# Output of a DFT surrogate for real and hypothetical materials (not calculations)

When tetragonal K2CuAuBr6 [I4/mmm, no. 139] is calculated with ML-r²SCAN+rVV10, the effective hole mass is 0.265 m_0.
We ran ML-r²SCAN+U+rVV10 on monoclinic K2AgPCl6 [C2/m, no. 12] and found that its effective hole mass is 0.72 m_0.
When Ba6Y2Te7S2 [C2/m] is calculated with ML-r²SCAN+rVV10, the effective hole mass is 0.72 m_0.
We ran ML-r2SCAN meta-GGA on rhombohedral K2Ba(SeO3)2 [R-3m, no. 166] and found that its effective hole mass is 5.5 m_0.
We ran ML-r²SCAN+rVV10 on monoclinic MgGa2Te2Se2 [C2, no. 5] and found that its effective hole mass is 0.63 m_0.
We ran ML-r²SCAN+rVV10 on La2(C3H2O6)3·6H2O [R32] and found that its effective hole mass is 5.8 m_0.
When FrCuO2 [Cmcm] is calculated with ML-r2SCAN meta-GGA, the effective hole mass is 2.57 m_0.
When orthorhombic Ca2MgZn3GeO8 [Fmm2, no. 42] is calculated with ML-r²SCAN+U, the effective hole mass is 2.65 m_0.
When MgCoMo4O8 [F-43m] is calculated with ML-r2SCAN meta-GGA, the effective hole mass is 4.9 m_0.
We ran ML-r2SCAN meta-GGA on tetragonal ZrTi2Pd4Sb4 [I-42m, no. 121] and found that its effective hole mass is 0.92 m_0.
When Ba3Ga(BO3)3 [R-3] is calculated with ML-r²SCAN, averaged at 300 K, over all directions, the avg. mh* is 11.1 m_0.
We ran ML-r2SCAN meta-GGA on monoclinic BaAg2MgF6 [P2_1/c, no. 14] and found that its effective hole mass is 11.1 m_0.
When Ca2TiAl2Si3O13 [P21/m] is calculated with ML-r²SCAN+U, the effective hole mass is 6.8 m_0.
When orthorhombic FrRb2VTe4 [Pbca, no. 61] is calculated with ML-r²SCAN+rVV10, the effective hole mass is 1.74 m_0.
When monoclinic TlInBiSbS2 [Pm, no. 6] is calculated with ML-r2SCAN meta-GGA, the effective hole mass is 0.40 m_0.
We ran ML-r2SCAN meta-GGA on orthorhombic AgBiMo2O8 [Pmmm, no. 47] and found that its effective hole mass is 3.23 m_0.
When orthorhombic Ca7SiAs2HN9 [Pnma, no. 62] is calculated with ML-r2SCAN meta-GGA, the effective hole mass is 2.45 m_0.
We ran ML-r²SCAN+rVV10 on tetragonal KNaMg2H2F4 [P4/mmm, no. 123] and found that its effective hole mass is 1.85 m_0.
When triclinic SnZnMn(PO4)2(OH)·H2O [P1, no. 1] is calculated with ML-r²SCAN+U, the effective hole mass is 10.7 m_0.
When orthorhombic Tl3MnI2 [Immm, no. 71] is calculated with ML-r²SCAN+rVV10, the effective hole mass is 0.41 m_0.
When tetragonal Ti4Sb16W7O53 [I-4m2, no. 119] is calculated with ML-r2SCAN meta-GGA, the effective hole mass is 5.7 m_0.
We ran ML-r2SCAN meta-GGA on rhombohedral AgIn2F7 [R-3m, no. 166] and found that its effective hole mass is 17.1 m_0.
We ran ML-r2SCAN meta-GGA on monoclinic Ca2YBiO6 [C2/m, no. 12] and found that its effective hole mass is 2.55 m_0.
When monoclinic Fe2Se2(TeSe3) [P2_1/c, no. 14] is calculated with ML-r²SCAN+U, the effective hole mass is 2.44 m_0.